Predictions of a model fitted to DFT for possibly hypothetical materials (not simulated directly):

crystal, functional, remark, barrier height for holes going from the film to the substrate [eV]
Fm-3m PbSe(100) on F-43m InAs(100), ML-r²SCAN+rVV10 with HSE06 band edges, -, 0.0
rhombohedral YOF (0001) grown on γ-Bi₂MoO₆ (110), ML-r²SCAN+rVV10 with HSE06 band edges, -, -0.4
orthorhombic AlInN₂ (100) [wurtzite (11-20)] grown on rhombohedral InSe (0001), ML-r²SCAN+rVV10 with HSE06 band edges, -, 0.0
tetragonal TeO₂ (101) grown on rhombohedral InGaZnO₄ (11-20), ML-r²SCAN+rVV10 with HSE06 band edges, -, 0.0
cubic ZnGa₂O₄ (110) grown on cubic BeSe (110), ML-r²SCAN+rVV10 with HSE06 band edges, -, -2.7
F-43m BP(110) on R-3m CdCN2(11-20), ML-r²SCAN+rVV10 with HSE06 band edges, -, 1.4
trigonal SiO₂ (10-10) grown on cubic MnSe (100), ML-r²SCAN+rVV10 with HSE06 band edges, -, -3.8
I4/mmm Ba4Sb2O(001) on Fd-3m C(111), ML-r²SCAN+rVV10 with HSE06 band edges, -, 1.1
"R-3c RhF3(01-12) on Fd-3m Si(110), fit 3", ML-r²SCAN+rVV10 with HSE06 band edges, -, -1.4
orthorhombic Cd₂GeAs₄ (001) grown on rhombohedral CdCN₂ (01-12), ML-r²SCAN+rVV10 with HSE06 band edges, -, 1.0
I4/mmm Ba2ZrO4(110) on Pbca HfO2(011), ML-r²SCAN+rVV10 with HSE06 band edges, -, 0.7
cubic BP (110) grown on tetragonal TmOI (001), ML-r²SCAN+rVV10 with HSE06 band edges, 4f levels left out, 0.6